Output of a DFT surrogate for materials that may not exist (not simulated directly).

crystal  method  remark  density ρ [g/cm^3]
a-Si18.7B14.1P2.5O64.7  ML-r2SCAN+rVV10  a learned potential made the glass  2.09
amorphous Sb58Sn14Te28  ML-r2SCAN+rVV10  a learned potential made the glass  6.19
a-Nb12.5Zr9.8W5.6Sc1.8O70.3  ML-r2SCAN+rVV10  a learned potential made the glass  4.99
amorphous germanium-antimony-tellurium (47 at.% Ge, 40 at.% Sb and 13 at.% Te)  ML-r2SCAN+rVV10  a learned potential made the glass  5.74
amorphous Hf60Te40 oxide  ML-r2SCAN+rVV10  a learned potential made the glass  7.42
a-In18.6Si14.9Zr2.9O63.6  ML-r2SCAN+rVV10  a learned potential made the glass  4.86
amorphous Zn48In35Ga12Si5 oxide  ML-r2SCAN+rVV10  a learned potential made the glass  5.90
amorphous Fe61P19In20  ML-DFT-r2SCAN  a learned potential made the glass  7.21